Predictions of a model fitted to DFT for possibly hypothetical materials.

When Zr$_3$ScAl$_2$V$_2$Ru (space group P4mm, tetragonal) is calculated with ML-r2SCAN meta-GGA, the reflectivity at 450 nm is 53 %.
We ran ML-r2SCAN meta-GGA on intermetallic YPtGa$_6$ (space group P4/mmm, tetragonal) and found that its reflectivity at 450 nm is 61 %.
We ran ML-r2SCAN meta-GGA on Y$_2$Ni$_2$Nb$_7$Ge (yttrium nickel niobium germanide) (space group I4mm, tetragonal) and found that its reflectivity at 450 nm is 55 %.
We ran ML-r2SCAN meta-GGA on PtBaO6 (space group P4/mmm) and found that its reflectivity at 450 nm is 16 %.